Surrogate-model predictions

Within surrogate r2SCAN+rVV10, P-3m1 Ag2F(01-11) on Ima2 Ba2In2O5(100) (remark: this method failed a lab check: work of separation) is found to have a work of separation per unit area of 1.4 J/m².
a film of K2NiF4-type Ba2ZrS4(001) on SiO2(001) (I-42d) was studied in surrogate r2SCAN+rVV10, where its work of separation per unit area equals 1.9 J/m².